A fitted model's guesses for materials that may not exist (not calculations)

Compound, Symmetry, Case, Method, Remark, Result
Rh(001) on SiC(110) (zinc blende structure), -, -, ML-r2SCAN+rVV10 with HSE06 band edges, -, Schottky barrier height for electrons 0.93 eV
Sn3Sb3PtSe6S2, P21/c, (001) surface, ML-r2SCAN+rVV10, -, electron work function 4.94 eV
(001)-oriented InMnGa surface, No. 129, -, ML-DFT-r2SCAN, -, *NH3 adsorption energy ΔE from r2SCAN -0.45 eV
amorphous W58In42 oxide, -, -, ML-r2SCAN+rVV10, a learned potential made the glass, Young's modulus (Y) 52.8 GPa
(102)-oriented calcium silicon nitride surface, No. 122, -, ML-DFT-r2SCAN, -, γ_surf 1.85 J/m2
(11-20)-oriented Zr4BeN7 surface, No. 187, -, ML-DFT-r2SCAN, -, γ_surf 1.12 J/m2
crystalline Y3HfN4 on amorphous HfO2, -, -, ML-DFT-r2SCAN, a learned potential made the glass; this method failed a lab check, gate electrode EWF 3.36 eV
fcc scandium, -, isolated Pt solute atom, ML-DFT-r2SCAN, -, heat of solution with respect to the pure elemental solute -2.36 eV